Source of all values: a machine-learned model estimating the named method's output, not calculations or measurements. Some random noise has been added.

The ML-HSE06 functional places the neutral complex binding energy for the 1NN complex of one Co atom in an interstitial position with the S monovacancy in bulk 2H-WS2 at 1.3 eV.
When the W/Ge(110) interface with Mn at an interstitial site (remark: an idealized interface) is treated with ML-r2SCAN, the solute segregation energy (energy with the dopant at its preferred interface site less that with it in the semiconductor) is about -3.43 eV.
According to ML-HSE06, the trapping energy (energy released when the neutral cluster binds one more neutral interstitial) for Si (Fd-3m) containing the H_i defect attached to a cluster of one Ge substituted next to a vacancy equals 2.5 eV.
Density functional theory with ML-r2SCAN puts the interface segregation energy (referenced to the dopant inside the semiconductor, negative if the best interface site attracts it) for the Mo_i defect at an interface site in the Pb/SiGe(110) stack (remark: an idealized interface) at -1.30 eV.
The dopant segregation energy (best interface site relative to the semiconductor interior, negative if the interface is preferred) for the Sn-on-Ge substitution at the buried interface of Ti5Ge3-covered Ge(001) (remark: an idealized interface), according to ML-r2SCAN, is 0.1 eV.
Density functional theory with ML-r2SCAN puts the dopant segregation energy for the Au_i defect at the interface that Si(001) forms with LaGe (remark: an idealized interface) at -2.46 eV.
What does ML-HSE06 give for the incremental interstitial binding energy of interstitial Fe held at the vacancy-dopant cluster Al3V in Ge (remark: all defects neutral)? about 2.2 eV.
For SiGe (F-43m) containing Sn substituting for Si and a single Al atom replacing Ge as nearest neighbours, the binding energy (drop in energy from two distant neutral defects to one neutral pair) expected from ML-HSE06 is about 0.1 eV.
If you need the segregation energy per atom (most stable interface position minus a position inside the semiconductor) for Sc at an interstitial site at an interface site in the Pd2Ga/Si(110) stack (remark: an idealized interface), ML-r2SCAN gives -2.6 eV.
For the Cu_i defect at the Si(111) face beneath a layer of Ta2AlC (remark: an idealized interface), ML-r2SCAN gives the best-site segregation energy as -1.4 eV.
Note on the Ba-on-Ga substitution directly beside substitutional Ag on the Ga site in InGaAs2: binding energy (separated minus paired, all defects neutral) with ML-HSE06 is 0.4 eV.
In ML-HSE06, the association energy (energy released on pairing, with all species neutral) associated with Pd substituting for Zr adjacent to the Al_Zr substitutional defect in HfZrO4 is 0.9 eV.
The ML-r2SCAN number for the segregation energy of substitutional Se at the junction of ZrCr2 and Si(001) (remark: an idealized interface) is about -1.85 eV.
Applied to the interface between In(101) and TeO2(101) (paratellurite structure) containing 9.3 atoms of B per square nanometre (remark: not checked against measurements), ML-r2SCAN gives the relaxed separation work (lower of the values for leaving the impurity on the film or on the substrate) as 0.37 J/m².
